Surrogate-model predictions for real and hypothetical materials (not first-principles results):

With ML-r2SCAN+rVV10, we obtain for NiAl(110) in contact with LiNbO3(11−20) (remark: this method failed a lab check) an interfacial work of separation of 1.1 J/m².